ML estimates (not calculations).

Formula & Theory & Predicted E_g(first layer) [eV] \\
\hline
AlAs0.625P0.375/Al0.0625Ga0.9375As0.25P0.75 on Ge(110) & ML-HSE06 with spin–orbit coupling & 2.0 \\
In0.375Al0.625As0.5625Sb0.4375/In0.9375Ga0.0625As on InAs0.75Sb0.25(001) & ML-HSE06 with spin–orbit coupling & 0.9 \\